Estimates, from a fitted model

For each compound: ML-estimated volume per atom V₀ [Å³]; ML-estimated ΔH_f [eV/atom]; ML-estimated elastic modulus E [GPa]; ML-estimated thermal conductivity [W m⁻¹ K⁻¹]; ML-estimated bulk modulus B [GPa]
Ag3CNbNiO7: 12.31 -1.4 76 0.73 92
Ba2V3B5Pd18: 14.48 -0.39 145 12 151
SeOF4: 15.31 -1.4 14.8 1.4 9.8
I2BrNF6: 19.89 -0.9 14.1 0.75 10.4
CeAl2Ge2: 22.0 -0.53 96 22 75
P212121 TeAsH9C3OF4: 11.45 -0.78 13.0 1.1 10.5
AlPd2Sb: 16.52 -0.66 85 22 123
As4CoSc3: 18.10 -1.1 136 7.1 97
GdAgAs4O12: 13.79 -1.7 82 2.1 78
RbNaZrF6: 16.30 -3.6 40.5 1.5 27.1
ErFePO: 14.51 -2.1 161 4.4 119
Sr4Si6Pb6Cl2O21: 15.74 -2.6 83 1.1 65
KHgAsO4: 15.77 -1.4 50 1.7 50.0
Zr5CoS2H5N2: 11.39 -1.2 199 15 133
O8H10HgK2N2: 10.90 -0.8 22.3 0.78 20.9
LiCeH2S2O9: 11.64 -2.1 67 2.2 48.1